Predictions of a model fitted to DFT for materials that may not exist (not first-principles results):

ML-r²SCAN run on Mo2NiPt [Pmmn] finished: heat of formation = -0.17 eV atom⁻¹
ML-r2SCAN+rVV10 run on Ar2Sc9Ta6Hg3Se4 [Cc] finished: heat of formation = -0.73 eV atom⁻¹